# ML estimates for materials that may not exist (not first-principles results)

Compound & Functional & Remark & Effective gate work function φ_m,eff [eV] \\
\hline
crystalline NbRh on top of amorphous Al2O3, interfacial oxygen 2 nm⁻² & ML-r2SCAN & a learned potential made the glass; this method failed a lab check & 4.36 \\
Tc3In on top of amorphous HfO2, interfacial oxygen 7 nm⁻² & ML-r2SCAN & a learned potential made the glass; this method failed a lab check & 4.87 \\
Ag3Hf on amorphous Al2O3 & ML-r2SCAN & a learned potential made the glass; this method failed a lab check & 3.93 \\
crystalline AlMoN2 on top of amorphous HfO2, interfacial oxygen 7 nm⁻² & ML-r2SCAN & a learned potential made the glass; this method failed a lab check & 4.80 \\